Pd2SiAu6 in C2/m, no. 12 by ML-r²SCAN => interband ε2 averaged over 800–2500 nm 39.8
ZrPd5Pt6 in Immm, no. 71 by ML-r²SCAN => interband ε2 averaged over 800–2500 nm 65.3
CaCuGe2 in Cmcm, no. 63 by ML-r²SCAN => interband ε2 averaged over 800–2500 nm 23.8
Ca2RuNi3 in I-42m, no. 121 by ML-r²SCAN => interband ε2 averaged over 800–2500 nm 44.0
CoAuIn4 in P4/mmm, no. 123 by ML-r²SCAN => interband ε2 averaged over 800–2500 nm 33.8
LiCeB12 in Cmc2_1, no. 36 by ML-r²SCAN => interband ε2 averaged over 800–2500 nm 9.1
TiPd9Si2 in P4/mmm, no. 123 by ML-r²SCAN => interband ε2 averaged over 800–2500 nm 41.8
BaPd4CaP2 in P4/mmm, no. 123 by ML-r²SCAN => interband ε2 averaged over 800–2500 nm 18.4
ZrIrGe in Pnma, no. 62 by ML-r²SCAN => interband ε2 averaged over 800–2500 nm 19.4
Ag2Y5Al in Pbam by ML-r²SCAN => interband ε2 averaged over 800–2500 nm 39.5
Ba2Ir4Sn3Sb in P-4m2 by ML-r²SCAN => interband ε2 averaged over 800–2500 nm 37.5
CaIr5Ba2 in I4/mmm, no. 139 by ML-r²SCAN => interband ε2 averaged over 800–2500 nm 23.8
Y7SiGe24 in P63/mmc by ML-r²SCAN => interband ε2 averaged over 800–2500 nm 58.1
Ca2NiSi3 in Fmmm, no. 69 by ML-r²SCAN => interband ε2 averaged over 800–2500 nm 18.1
Sr4Sc2Fe2Ni11Au6 in P-4m2, no. 115 by ML-r²SCAN => interband ε2 averaged over 800–2500 nm 37.5
Sr2Pd4SnAs3 in R-3, no. 148 by ML-r²SCAN => interband ε2 averaged over 800–2500 nm 32.3